Within ML-HSE06 with spin–orbit coupling, the In0.375Al0.625Sb/In0.5625Al0.1875Ga0.25As0.8125P0.1875 heterojunction, pseudomorphic on GaAs(110) (remark: this method failed a lab check) is found to have an Ev(In0.375Al0.625Sb) - Ev(In0.5625Al0.1875Ga0.25As0.8125P0.1875) of 1.03 eV.

ML PtSe2 in contact with Re(10-10) was studied in ML-r²SCAN+rVV10 with HSE06 band edges (remark: this method failed a lab check), where its ΦBn equals 1.52 eV.

Cu2HgSiTe4(001) on a SnO2(101) substrate was studied in ML-r²SCAN+rVV10 with HSE06 band edges, where its Ev(Cu2HgSiTe4) - Ev(SnO2) equals 2.84 eV.

the In0.75Al0.25As/AlAs0.5Sb0.5 heterojunction, pseudomorphic on InAs(001) was studied in ML-HSE06 with spin–orbit coupling (remark: this method failed a lab check), where its Ev(In0.75Al0.25As) - Ev(AlAs0.5Sb0.5) equals -0.08 eV.

Within ML-DFT (r2SCAN), BeSi deposited on amorphous Al2O3, with 4.5 interfacial O atoms per nm² (remark: a learned potential made the glass; this method failed a lab check) is found to have an effective work function of the metal on the dielectric of 3.83 eV.

Ti3Fe deposited on amorphous HfO2 was studied in ML-DFT (r2SCAN) (remark: a learned potential made the glass; this method failed a lab check), where its effective work function of the metal on the dielectric equals 3.54 eV.

MgTiO3(0001) on a SiGe(110) substrate was studied in ML-r²SCAN+rVV10 with HSE06 band edges, where its Ev(MgTiO3) - Ev(SiGe) equals -3.05 eV.

Within ML-DFT (r2SCAN), the (0001) face of GdSc3Cu4O12 (space group R3m) is found to have a surface energy γ of 1.22 J/m².

Within ML-HSE06 with spin–orbit coupling, the In0.1875Al0.8125As/In0.375Al0.625As0.8125P0.1875 heterojunction, pseudomorphic on In0.3125Al0.6875P(001) (remark: this method failed a lab check) is found to have an Ec(In0.375Al0.625As0.8125P0.1875) - Ec(In0.1875Al0.8125As) of 0.03 eV.

Within ML-r²SCAN+rVV10 with HSE06 band edges, InSb(100) on a MgTa2O6(100) substrate is found to have an Ev(InSb) - Ev(MgTa2O6) of 4.14 eV.

Within ML-hybrid DFT (HSE06), La5PtRe3O16 (space group Pmn21) is found to have an estimated bandgap energy of 1.45 eV.

Pt3Mo on amorphous ZrO2 with 7 O/nm² between them was studied in ML-DFT (r2SCAN) (remark: a learned potential made the glass), where its work of separation with slabs frozen at the interface geometry equals 2.81 J/m².

Within ML-r²SCANh, Ca2Ge3O8 (space group C2/m) is found to have a total (electronic + ionic) dielectric constant of 10.3.

Within ML-hybrid DFT (HSE06), Na2Pa2B2O9 (space group Pnma) is found to have an electronic dielectric constant of 3.18.

Within ML-r²SCAN+rVV10 with HSE06 band edges, Cu(001) on an AlF3(10−10) (rhombohedral trifluoride type) substrate is found to have a ΦBn of 2.31 eV.

the BiIn0.75Lu0.25O3/LaLu0.75Y0.25O3 heterojunction, pseudomorphic on KTaO3(001) was studied in an ML model of a dielectric-dependent hybrid with spin–orbit coupling (remark: this method failed a lab check), where its Ev(BiIn0.75Lu0.25O3) - Ev(LaLu0.75Y0.25O3) equals 0.47 eV.

Within ML-DFT (PBEsol), the (0001) surface of Na5Ca2 (space group R-3m) is found to have a surface energy γ of 0.27 J/m².

Within ML-DFT (r2SCAN), the (10-10) face of Zr8C3Se3O2 (space group P63/mmc) is found to have a WF of 3.39 eV.

Within ML-r²SCAN+U, Sc2TiVO6 (space group R3) is found to have an estimated bandgap energy of 1.17 eV.

An isolated Rh solute atom in fcc platinum was studied in ML-DFT (r2SCAN), where its enthalpy of solution from the pure element equals -0.20 eV.

Within ML-DFT (r2SCAN), the (100) surface of Pd5Au4Al (space group P4/m) is found to have a surface energy γ of 1.48 J/m².

Fm-3m CaF2(110) on Pnma GdGaO3(100), fit 2 was studied in ML-r²SCAN+rVV10 with HSE06 band edges (remark: 4f levels left out), where its Ev(CaF2) - Ev(GdGaO3) equals -2.24 eV.

PdTe2(0001) grown on MnPt(110) was studied in ML-r²SCAN+rVV10 (remark: this method failed a lab check), where its interfacial work of separation equals 1.96 J/m².

Within ML-r²SCAN+rVV10 with HSE06 band edges, Co(0001) on a Zr-terminated CaZrO3(010) (orthorhombic perovskite type) substrate is found to have a ΦBn of 2.32 eV.

Within ML-r²SCAN+rVV10, Ta6Ge2Mo2WO28 (space group P42/mmc) is found to have an average electron effective mass of 0.67 mₑ.

a-Si0.58B0.42O0.95N0.56 was studied in ML-r²SCAN+rVV10 (remark: a learned potential made the glass), where its ΔEf equals -2.04 eV atom⁻¹.

Er3Ga6FeGePt17 (space group P-3) was studied in ML-DFT (r2SCAN), where its enthalpy of formation equals -0.81 eV atom⁻¹.

NbNiB3 (space group Cmcm) was studied in ML-DFT (r2SCAN), where its plasma energy ħω_p equals 3.78 eV.

a-HfO2-GeO2-Ta2O5 (molar ratio 64.2:28.9:7) was studied in ML-r²SCAN+rVV10 (remark: a learned potential made the glass), where its E-modulus equals 115 GPa.

α-neodymium metaborate was studied in ML-DFT (r2SCAN), where its total (electronic + ionic) dielectric constant equals 8.5.

Ba2Te2W4Se9O3 (space group P-4m2) was studied in ML-r²SCAN+rVV10, where its total (electronic + ionic) dielectric constant equals 11.7.

ordered Na0.5Rb1.5SeO4 (space group P-3m1) was studied in ML-hybrid DFT (HSE06), where its estimated bandgap energy equals 5.90 eV.